YMg3Al6Pt2 (space group Cmmm) by ML-r2SCAN meta-GGA → sunlight absorbed by an opaque piece 36.2 %
tetragonal AlGaPtRh (space group P4mm) by ML-r2SCAN meta-GGA → lowest plasma frequency 5.12 eV
Re(0001) in contact with B-terminated MoB2(0001) by ML-r2SCAN+rVV10 (remark: this method failed a lab check) → work of adhesion (at most twice the metal's surface energy) 4.72 J/m²
tetragonal AuCl4Si (space group I-4) by ML-r2SCAN+rVV10 shifted to the HSE06 gap → refractive index at 589 nm (along c) 1.90
rhombohedral BaTi6Zn3 (space group R3) by ML-r2SCAN meta-GGA → plasmonic quality −ε1/ε2 at 633 nm 0.06
film of trigonal CaZn2P2(0001) on orthorhombic CaNb2O4(010) by ML-r2SCAN+rVV10 with HSE06 band edges → conduction offset (film less substrate) -1.43 eV
Y2Au3Ga2 (space group C2/m) by ML-r2SCAN meta-GGA → longitudinal sound speed 3.84 km/s
hexagonal Ba2Ga12Li6Sn12Y (space group P-6m2) by ML-r2SCAN meta-GGA → cohesive energy 3.06 eV/atom
t-HfO2(001) covered by tetragonal Bi2OS2(001) by ML-r2SCAN+rVV10 → interface dipole -0.55 eV
MgMn2S3 (space group Immm) by ML-r2SCAN meta-GGA → elastic constant (C13) 50 GPa
tetragonal MgPt4Si3Y2 (space group P-4m2) by ML-r2SCAN meta-GGA → elastic constant (C12) 91 GPa
trigonal NiPd14W (space group P-3m1) by ML-r2SCAN meta-GGA → spin polarisation of current 0 %
hexagonal Ba7F2H12 (space group P-6) by ML-r2SCAN shifted to the HSE06 gap → refractive index at 589 nm 1.92
hexagonal Mg2NiSi3 (space group P-62m) by ML-r2SCAN meta-GGA → interband ε2 (1.25 eV) 21.2
Ca2GeSi2 (space group C2/m) by ML-r2SCAN meta-GGA → interband ε2 (5 eV) 7.63
tetragonal BeIr5Nb4 (space group P4/mmm) by ML-r2SCAN meta-GGA → least unscreened plasma energy over polarisations 6.06 eV